Approximate values from a learned model for real and hypothetical materials

Task: estimate the ML-r2SCAN+rVV10 and r2SCAN result for Be2Sn2Sb3P (C2).
Answer: total integrated IR intensity 1520 km/mol

Task: estimate the ML-DFT-r2SCAN result for the Ti-Ag-Al compound Ti6AgAl2 (Cmmm).
Answer: resistivity–mean free path product along the best axis 16.2 ×10⁻¹⁶ Ω m²

Q: What does ML-r2SCAN with HSE06 band edges give for the SiGe(110)–TaN interface (remark: this method failed a lab check)?
A: The p-SBH is 0.33 eV.

Task: estimate the ML-DFT-r2SCAN result for Ba2Mg3Zn2Co2Pt (Immm).
Answer: largest site-resolved magnetic moment 1.65 μB